Estimated by a model fitted to DFT

I-42m V<sub>3</sub>S(101)/Pm-3m LiTl(110) junction
functional: ML-r2SCAN+rVV10
ideal work of separation (W<sub>sep</sub>): 1.86 J/m²

Fm-3m Pt(111)/Im-3m Ir<sub>3</sub>Ge<sub>7</sub>(110) junction
functional: ML-r2SCAN+rVV10
ideal work of separation (W<sub>sep</sub>): 3.48 J/m²

Pnma LaYO<sub>3</sub>(100)/Imma Zn<sub>2</sub>SnO<sub>4</sub>(010) [spinel (110)] junction
functional: ML-r2SCAN+rVV10
ideal work of separation (W<sub>sep</sub>): 2.04 J/m²

Pm-3n Mo3Ge(110) on Pm-3m RuAl(110)
functional: ML-r2SCAN+rVV10
ideal work of separation (W<sub>sep</sub>): 4.76 J/m²

P6<sub>3</sub>/mmc Ta<sub>2</sub>AlC(0001)/P6<sub>3</sub>/mmc SrIn<sub>2</sub>P<sub>2</sub>(0001) junction
functional: ML-r2SCAN+rVV10
remark: this method failed a lab check: work of separation
ideal work of separation (W<sub>sep</sub>): 2.71 J/m²